Approximate values from a learned model for possibly hypothetical materials (not first-principles results):

SrAl/a-HfO2 stack by ML-r2SCAN meta-GGA (remark: a learned potential made the glass; this method failed a lab check) -> WF_eff 3.24 eV
NbSr/a-ZrO2 stack by ML-r2SCAN meta-GGA (remark: a learned potential made the glass; this method failed a lab check) -> WF_eff 3.54 eV
Ir3Sr/a-Al2O3 stack by ML-r2SCAN meta-GGA (remark: a learned potential made the glass; this method failed a lab check) -> WF_eff 3.50 eV
Ta3Ti on amorphous HfO2 by ML-r2SCAN meta-GGA (remark: a learned potential made the glass; this method failed a lab check) -> WF_eff 3.67 eV
Mo3V on amorphous SiO2 by ML-r2SCAN meta-GGA (remark: a learned potential made the glass; this method failed a lab check) -> WF_eff 3.99 eV
Be3W/a-HfO2 stack, with 7 O/nm² at the interface by ML-r2SCAN meta-GGA (remark: a learned potential made the glass; this method failed a lab check) -> WF_eff 3.76 eV
Ga3Sc/a-SiO2 stack by ML-r2SCAN meta-GGA (remark: a learned potential made the glass; this method failed a lab check) -> WF_eff 3.95 eV
PbTi/a-SiO2 stack by ML-r2SCAN meta-GGA (remark: a learned potential made the glass; this method failed a lab check) -> WF_eff 4.14 eV
Co3Cu/a-HfSiO4 stack by ML-r2SCAN meta-GGA (remark: a learned potential made the glass; this method failed a lab check) -> WF_eff 4.35 eV
crystalline Hf3AlN4/a-Al2O3 stack by ML-r2SCAN meta-GGA (remark: a learned potential made the glass; this method failed a lab check) -> WF_eff 4.51 eV
largely disordered ReY/a-HfSiO4 stack by ML-r2SCAN meta-GGA (remark: a learned potential made the glass; this method failed a lab check) -> WF_eff 3.66 eV
Ag3Zr/a-ZrO2 stack by ML-r2SCAN meta-GGA (remark: a learned potential made the glass; this method failed a lab check) -> WF_eff 3.82 eV
crystalline Hf3TaC4/a-ZrO2 stack by ML-r2SCAN meta-GGA (remark: a learned potential made the glass; this method failed a lab check) -> WF_eff 4.00 eV
Cu3Ag on amorphous Al2O3 with 2 O/nm² between them by ML-r2SCAN meta-GGA (remark: a learned potential made the glass; this method failed a lab check) -> WF_eff 4.88 eV
Mg3Rh/a-SiO2 stack by ML-r2SCAN meta-GGA (remark: a learned potential made the glass; this method failed a lab check) -> WF_eff 3.26 eV
largely disordered W3Ba/a-SiO2 stack by ML-r2SCAN meta-GGA (remark: a learned potential made the glass; this method failed a lab check) -> WF_eff 2.88 eV
crystalline Nb3Pt/a-Al2O3 stack by ML-r2SCAN meta-GGA (remark: a learned potential made the glass; this method failed a lab check) -> WF_eff 4.15 eV
Au3Al on amorphous ZrO2 with 7 O/nm² between them by ML-r2SCAN meta-GGA (remark: a learned potential made the glass; this method failed a lab check) -> WF_eff 5.03 eV
Ta3Cr/a-HfO2 stack, with 4.5 O/nm² at the interface by ML-r2SCAN meta-GGA (remark: a learned potential made the glass; this method failed a lab check) -> WF_eff 3.96 eV
Sr3Sb/a-Al2O3 stack by ML-r2SCAN meta-GGA (remark: a learned potential made the glass; this method failed a lab check) -> WF_eff 3.17 eV
largely disordered Nb3La/a-SiO2 stack by ML-r2SCAN meta-GGA (remark: a learned potential made the glass; this method failed a lab check) -> WF_eff 3.17 eV
LuNb/a-SiO2 stack by ML-r2SCAN meta-GGA (remark: a learned potential made the glass; this method failed a lab check) -> WF_eff 3.29 eV
largely disordered Zr3W/a-HfO2 stack, with 7 O/nm² at the interface by ML-r2SCAN meta-GGA (remark: a learned potential made the glass; this method failed a lab check) -> WF_eff 3.49 eV
Ni3Nb/a-HfO2 stack by ML-r2SCAN meta-GGA (remark: a learned potential made the glass; this method failed a lab check) -> WF_eff 4.12 eV
Nb3Mg on amorphous HfSiO4 by ML-r2SCAN meta-GGA (remark: a learned potential made the glass; this method failed a lab check) -> WF_eff 3.75 eV
Ir3Nb/a-Al2O3 stack by ML-r2SCAN meta-GGA (remark: a learned potential made the glass; this method failed a lab check) -> WF_eff 4.64 eV
W3Nb/a-ZrO2 stack by ML-r2SCAN meta-GGA (remark: a learned potential made the glass; this method failed a lab check) -> WF_eff 3.97 eV
CrNi/a-SiO2 stack by ML-r2SCAN meta-GGA (remark: a learned potential made the glass; this method failed a lab check) -> WF_eff 4.30 eV
crystalline Mo3AgN4/a-HfO2 stack, with 7 O/nm² at the interface by ML-r2SCAN meta-GGA (remark: a learned potential made the glass; this method failed a lab check) -> WF_eff 5.37 eV
AlV/a-HfO2 stack by ML-r2SCAN meta-GGA (remark: a learned potential made the glass; this method failed a lab check) -> WF_eff 3.55 eV
Ta3Mo/a-ZrO2 stack by ML-r2SCAN meta-GGA (remark: a learned potential made the glass; this method failed a lab check) -> WF_eff 3.96 eV
crystalline VWC2/a-Al2O3 stack, with 4.5 O/nm² at the interface by ML-r2SCAN meta-GGA (remark: a learned potential made the glass; this method failed a lab check) -> WF_eff 4.33 eV